ML estimates for possibly hypothetical materials (not calculations):

With ML-r²SCAN, we obtain for CoNiSn4 (P4/mmm) (remark: without LO-TO splitting) a highest zone-center phonon frequency of 218 cm-1.

With ML-r²SCAN, we obtain for Sr3Au2B2N3 (P-1) a bulk modulus of 67 GPa.

With ML-r²SCAN, we obtain for Sc₄CoAg₂Pt (R-3m) a bulk modulus of 101 GPa.

Calculations on Sr₂PbZrO₆ (R-3) with ML-r²SCAN yield an electronic permittivity by r2SCAN of 4.49.